Rough figures, taken from calculations and perturbed at random.

Next is Cr interstitial migration in tin oxide (SnO) (P4/nmm, tetragonal, neutral charge state, unpaired electrons: 2) (remark: At the lowest form or the saddle a carrier is only weakly bound, and spreads over much of the supercell; If the spin changes on the way, to 4 unpaired electrons, the barrier in r2SCAN in the smaller cell could be as low as 1.52 eV), where approximate r²SCAN puts the 2D migration barrier in the (0 0 1) plane at about 2.33 eV.
For the metastable (0/+) donor level above the valence band for the (P_Si–H_i) defect complex in 3C-SiC, the approximate r²SCAN value is 0.25 eV.
For a BiPt/a-Al2O3 stack (remark: a learned potential made the glass), the unrelaxed work of adhesion at the approximate r²SCAN level of theory is about 0.27 J/m2.
We consider MoSeS on HfSe2, for which the approximate r2SCAN+rVV10 with HSE06 band edges conduction band step from HfSe2 to MoSeS is about 0.5 eV.
The p-type Schottky barrier for a tetragonal Nb5Se4 (100) contact on SiC (110) [F-43m] (remark: this method failed a lab check: a barrier's change between two metals on one substrate), according to approximate r2SCAN+rVV10 with HSE06 band edges, is about 2.3 eV.
Turning to the (Al_Ga–V_Ga) defect complex in monoclinic Ga2O3 (remark: the host may rearrange around Al_Ga–v_Ga(-2); Al_Ga–v_Ga can rearrange into a lower defect), the approximate r²SCAN (3-/2-) triple acceptor level above the valence band amounts to about 1.0 eV.
Approximate r²SCAN | F interstitial migration in titanium oxide (TiO2) (P42/mnm, rutile, 1- charge state) (remark: In r2SCAN a form with the displaced host atom further from the guest, or the host further rearranged, lies up to 0.2 eV below the lowest compact form) | migration energy along [0 0 1] | 0.5 eV
The short answer is that the approximate r²SCAN metastable (+/2+) double donor level above the valence band for the (Nb_Ti–V_Sr) defect complex in antiferrodistortive SrTiO3 (remark: sensitive to the host's soft mode; the perfect host can distort, which the reference lacks; the host may rearrange around Nb_Ti–v_Sr(+2); a lower state of Nb_Ti–v_Sr(+2) may be missing) is about 0.87 eV.
Modelling a rhombohedral Ga2O3 (10-11)/monoclinic La2Si2O7 (001) junction with approximate r2SCAN+rVV10 with HSE06 band edges, one finds that the valence band step from La2Si2O7 to Ga2O3 is about -1.03 eV.
Next is Br interstitial migration in strontium titanium oxide (SrTiO3) (I4/mcm, tetragonal, 1- charge state) (remark: r2SCAN's barrier changed by +0.34 eV from the smaller supercell to the larger, so it may not be converged in the cell's size), where approximate r²SCAN puts the Em (3D) at about 1.5 eV.
For substitutional C on Ge or Si sites at the Si0.75Ge0.25/Si(001) interface (2D concentration of 1.69×10¹⁴ atoms per cm²) (remark: the alloy is an ordered stand-in), the energy of segregation from the silicon interior to the interface at the approximate HSE06 level of theory is about -0.05 eV.
Approximate HSE06 Em (3D) for Zn-vacancy-assisted migration of Zn-site Mg in zinc sulfide (ZnS) (F-43m, zinc-blende, 2- charge state): about 0.99 eV.
